Within an ML model of the study of adsorption in HSE06+D4 (starting from r2SCAN+rVV10's structures), the (1 0 0) monoclinic Nb₂O₅ surface (C2/c, monoclinic) is found to have an adsorption energy of S by HSE06+D4 of 0.91 eV. The (110) surface of Na2CaMgAs2 (I-43m) was studied in ML-r2SCAN+rVV10, where its ionization potential equals 3.26 eV. the LaRh₃/Cd₂SeTe(001) contact was studied in ML-r2SCAN with HSE06 band edges (remark: this method failed a lab check), where its electron barrier equals -0.32 eV. a SrSn₂As₂(0001)/Ca₂Nb₂O₇(110) Schottky contact was studied in ML-r2SCAN+rVV10 with HSE06 band edges (remark: this method failed a lab check), where its electron barrier equals 0.56 eV. Within ML-DFT (r2SCAN), hexagonal VNb₆S₈ (P-6, hexagonal) is found to have a resistivity at 300 K of 181 μΩ cm. Within ML-r2SCAN+rVV10, trigonal ordered MgSe₀.₂S₀.₈ (P3m1, trigonal) is found to have a shear modulus of 19.6 GPa. AgCl(100)/Cu₂O(110) was studied in ML-r2SCAN+rVV10 (remark: this method failed a lab check), where its work of separation equals 1.11 J/m². Within ML-DFT (r2SCAN), hexagonal Na₃Li₃BeO₄ (P6₃mc, hexagonal) is found to have a formation energy of -1.94 eV per atom. tetragonal Dy₂Pt₂Ca (P4/mbm, tetragonal) was studied in ML-DFT (r2SCAN), where its resistivity at 300 K equals 45.0 μΩ cm. Li3CaLuTi3O10 (P-1) was studied in ML-r2SCAN+U, where its bulk modulus equals 124 GPa. monoclinic BiInO₃ (C2/c, monoclinic) was studied in ML-DFT (r2SCAN), where its electronic permittivity equals 5.13. the YAg/ZnO(10-10) contact was studied in ML-DFT (r2SCAN), where its interface energy equals -4.49 J/m². monoclinic La₂Pt₃NiAs₄ (Cm, monoclinic) was studied in ML-DFT (r2SCAN), where its formation energy equals -0.99 eV per atom. A N_O center in trigonal BaSrZn₂O₂S₂ (P3m1, trigonal) was studied in ML-hybrid DFT (HSE06) (remark: further charges may be stable), where its transition level above valence band (0/-1) equals 2.06 eV. Within ML-r2SCAN+rVV10 with HSE06 band edges, a Brᵢ center in hexagonal RbZnBr₃ (P6₃/mmc, hexagonal) (remark: further charges may be stable) is found to have a transition level above valence band (+1/0) of 1.39 eV. Within ML-DFT (r2SCAN), the Nb₂AlC/ZnS(110) contact is found to have an interface energy of 0.06 J/m².